Values estimated by a neural network for known or invented materials

compound, symmetry, system, theory, remark, result
TaO(VO4), Cc, -, ML-r2SCAN, without LO-TO splitting, maximum zone-center phonon frequency (no LO-TO splitting) 1038 cm⁻¹
SrP15, P-1, -, ML-r²SCAN+rVV10, -, bare plasma frequency ω_pl 1.32 eV
In2Pd(103) surface, I4/mcm, -, ML-r2SCAN, -, work function 4.15 eV
tetragonal Ti5Si4(001) on top of post-perovskite CaPtO3(011), -, -, ML-r²SCAN+rVV10 with HSE06 band edges, this method failed a lab check, Schottky barrier to the conduction band 1.50 eV
Pb3IrAs3, C2/m, -, ML-r2SCAN, -, bulk modulus B 46.1 GPa
Cd0.0625Mg0.9375Se0.5Te0.5/GaSb heterojunction on InP(110), -, -, ML-HSE06 + spin-orbit coupling, this method failed a lab check, hole barrier from the first layer into the second layer -1.80 eV
In0.125Ga0.875As0.0625Sb0.9375/In0.625Ga0.375As0.75Sb0.25 heterojunction on GaAs(110), -, -, ML-HSE06 + spin-orbit coupling, this method failed a lab check, electron barrier from the first layer into the second layer -0.24 eV
Ba3Sr2CaTe6, C2/m, -, ML-r2SCAN, -, electronic dielectric permittivity ε_el (r2SCAN meta-GGA) 5.44
La4NiZn, P21/m, -, ML-r2SCAN, -, bulk modulus B 36.0 GPa
amorphous 78.1Al2O3·12.4Ta2O5·9.5SiO2, -, -, an ML model of a learned potential, -, mass density (ρ) 3.82 g cm⁻³
CaZn2As2, P-3m1, -, ML-r2SCAN, -, ε_∞ 10.9
hexagonal MnTe(10-12) covered by tetragonal NbPd3(001), -, -, ML-r²SCAN+rVV10, this method failed a lab check, ideal work of separation 2.37 J m-2
Bi2TeSCl2, P6_3mc, -, ML-r²SCAN+rVV10, -, bulk modulus B 24.5 GPa
Fe3ZnSb12, R-3, "neutral Zn vacancy, under zinc-rich conditions", ML-r2SCAN, -, defect formation energy 1.05 eV
Rb4SnBi4O10, I4/mmm, -, ML-r2SCAN, -, electron effective mass 0.43 m_0
Cu2BeSiTe3S, Cm, (010) surface, ML-RPBE, -, E_ad of S using RPBE -0.09 eV